A fitted model's guesses for real and hypothetical materials (not simulated directly).

With ML-DFT (r2SCAN), we obtain for La-Si-Al-O glass (cation ratio La:Si:Al = 54:34:12) (remark: a learned potential made the glass) an energy of formation (E$_{form}$) of -3.43 eV atom⁻¹. With ML-r2SCAN+D3, we obtain for silicon-tellurium-selenium glass (12 at.% Si, 44 at.% Te and 44 at.% Se) (remark: a learned potential made the glass) an energy of formation (E$_{form}$) of -0.05 eV atom⁻¹. Calculations on amorphous Al44Sb43Y13 oxynitride with 19% N with ML-DFT (r2SCAN) (remark: a learned potential made the glass) yield an energy of formation (E$_{form}$) of -2.22 eV atom⁻¹. With ML-r2SCAN+D3, we obtain for gallium-germanium-arsenic-sulfur glass (9 at.% Ga, 21 at.% Ge, 22 at.% As and 48 at.% S) (remark: a learned potential made the glass) an energy of formation (E$_{form}$) of -0.23 eV atom⁻¹.